Surrogate-model predictions

Al (100)/Bi<sub>12</sub>GeO<sub>20</sub> (110) stack; surrogate r2SCAN+rVV10 (remark: this method failed a lab check: work of separation); work of separation 1.55 J/m²
Mo (100)/CuFeO<sub>2</sub> (01-12) stack; surrogate r2SCAN+rVV10 (remark: this method failed a lab check: work of separation); work of separation 2.51 J/m²